Machine-learned estimates follow: all values approximate what the named method would give, and none is a calculation or measurement. Some random noise has been added.

ML-HSE06 predicts the interstitial trapping energy for diamond-cubic germanium containing one aluminum atom in an interstitial position attached to a monovacancy with one Al substituted in its first shell (remark: all defects neutral) to be 4.20 eV.
The E_bind (isolated defects minus complex) for neutral defects that ML-HSE06 assigns to Sr on the Si site adjacent to interstitial vanadium in zinc-blende SiGe (F4̄3m, #216, ordered alloy phase) is 1.7 eV.
As for Ca on Si's site next to interstitial Co in diamond cubic Si (Fd-3m), the binding energy E$_b$ (neutral defects, positive means attraction) with ML-HSE06 comes out at 2.42 eV.
For a system consisting of a Cu(i)-Cr(i) pair in zinc-blende Si0.5Ge0.5 (long-range-ordered alloy), the ML-HSE06 binding energy (positive if they attract) (between neutral defects) is 0.4 eV.
In this work, the total binding energy (neutral cluster relative to all its separate neutral parts, positive if bound) for the vacancy-dopant cluster Si2Sb2V in α-Ge at the ML-HSE06 level is 2.8 eV.
Q: What is the ML-HSE06 attachment energy (one extra neutral interstitial joining a neutral cluster, positive if bound) for one zirconium atom in an interstitial position trapped by the vacancy-centred In4V cluster in Si-I? A: 0.9 eV.
